Estimated by a model fitted to DFT

film of Fm-3m LaS(100) on P4/nmm LaSF(001) | ML-estimated r2SCAN+rVV10 (remark: this method failed a lab check: work of separation) | ideal work of separation: 1.49 J/m²
I4/mmm In(110) on Pm-3m TmIn3(111) | ML-estimated r2SCAN+rVV10 | ideal work of separation: 1.27 J/m²
film of P-3m1 Mg3Sb2(0001) on P-1 Fe3Al2Si3(001) | ML-estimated r2SCAN+rVV10 | ideal work of separation: 2.05 J/m²
film of P63/mcm Y5Ge3(0001) on F-43m AlSb(111)B | ML-estimated r2SCAN+rVV10 (remark: this method failed a lab check: work of separation) | ideal work of separation: 1.98 J/m²
film of P-3m1 SiTe2(0001) on P41212 SiO2(101) | ML-estimated r2SCAN+rVV10 (remark: this method failed a lab check: work of separation) | ideal work of separation: 0.91 J/m²
film of P6/mmm LaZn5(0001) on R-3m Ba2PCl(0001) | ML-estimated r2SCAN+rVV10 (remark: this method failed a lab check: work of separation) | ideal work of separation: 0.49 J/m²
Pnma MoGe2(001) on Fm-3m Ir(110) | ML-estimated r2SCAN+rVV10 | ideal work of separation: 4.67 J/m²
film of Immm V3B4(112) on P6422 TaSi2(0001) | ML-estimated r2SCAN+rVV10 | ideal work of separation: 4.13 J/m²
film of F-43m ScPtSb(110) on Pm-3m Sr3BiN(110) | ML-estimated r2SCAN+rVV10 | ideal work of separation: 0.85 J/m²
film of Cmcm LaRh(010) on P63/mmc Os(10-10) | ML-estimated r2SCAN+rVV10 | ideal work of separation: 3.29 J/m²
film of P63/mmc Be(0001) on F-43m ZnSe(111)B | ML-estimated r2SCAN+rVV10 (remark: this method failed a lab check: work of separation) | ideal work of separation: 0.73 J/m²
film of P63/mmc SrAgP(10-10) on I4/mmm Sr2ZnN2(001) | ML-estimated r2SCAN+rVV10 | ideal work of separation: 0.75 J/m²
film of C2/m NbAs2(001) on Fm-3m Co2FeAl(110) | ML-estimated r2SCAN+rVV10 | ideal work of separation: 3.45 J/m²
Pm-3m ScRh3(111) on F-43m ErAuSn(110) | ML-estimated r2SCAN+rVV10 (remark: this method failed a lab check: work of separation) | ideal work of separation: 3.25 J/m²
film of P63mc MgTe(11-20) on Pnma YAlO3(100) | ML-estimated r2SCAN+rVV10 | ideal work of separation: 0.74 J/m²
film of Fd-3m SrPd2(100) on Fm-3m CoSi2(111) | ML-estimated r2SCAN+rVV10 | ideal work of separation: 2.64 J/m²
Fddd TiSi2(001) on Pm-3m SmRh(100) | ML-estimated r2SCAN+rVV10 | ideal work of separation: 4.16 J/m²
film of P-3m1 PtTe2(0001) on P-31m Ta2N(11-2-1) | ML-estimated r2SCAN+rVV10 | ideal work of separation: 1.74 J/m²
film of I4/mmm WSi2(001) on C2/c GdNbO4(110) | ML-estimated r2SCAN+rVV10 (remark: this method failed a lab check: work of separation) | ideal work of separation: 1.49 J/m²
film of Im-3m W(100) on Pm-3m TiTc(111) | ML-estimated r2SCAN+rVV10 | ideal work of separation: 6.35 J/m²
film of Fm-3m K2Se(110) on Pnma GaO2H(100) | ML-estimated r2SCAN+rVV10 | ideal work of separation: 0.53 J/m²
film of Pm-3m Ni3Si(110) on Fm-3m Cu(111) | ML-estimated r2SCAN+rVV10 | ideal work of separation: 3.64 J/m²
C2/m AlNbO4(20-1) on Pbca HfO2(010) | ML-estimated r2SCAN+rVV10 | ideal work of separation: 1.23 J/m²
Pt(001) on top of Ti5Si3(10−10) | ML-estimated r2SCAN+rVV10 (remark: this method has passed no lab check, and failed one on pairs that react) | ideal work of separation: 5.48 J/m²
film of I4/mmm Bi2O2Se(101) on P42/mnm TiO2(110) | ML-estimated r2SCAN+rVV10 | ideal work of separation: 0.46 J/m²
film of Fd-3m LaPt2(111) on Fm-3m Rb2O(111) | ML-estimated r2SCAN+rVV10 (remark: this method failed a lab check: work of separation) | ideal work of separation: 1.39 J/m²
film of Pm-3m HfRu(100) on P21/c Ba3P14(010) | ML-estimated r2SCAN+rVV10 (remark: this method failed a lab check: work of separation) | ideal work of separation: 3.02 J/m²
film of Fm-3m Ni(110) on Fm-3m NaBr(100) | ML-estimated r2SCAN+rVV10 (remark: this method failed a lab check: work of separation) | ideal work of separation: 0.67 J/m²
film of P4/mmm TiAlN2(001) [rock salt (100)] on Fm-3m Al(111) | ML-estimated r2SCAN+rVV10 | ideal work of separation: 1.79 J/m²
film of Fm-3m La(100) on Fm-3m KBr(110) | ML-estimated r2SCAN+rVV10 (remark: this method failed a lab check: work of separation) | ideal work of separation: 0.46 J/m²
Fm-3m InTe(100) on P42/mnm TiO2(100) | ML-estimated r2SCAN+rVV10 (remark: this method failed a lab check: work of separation) | ideal work of separation: 0.53 J/m²
film of P63/mmc Ti2GaN(0001) on P63/mcm Sc5Ge3(0001) | ML-estimated r2SCAN+rVV10 | ideal work of separation: 3.56 J/m²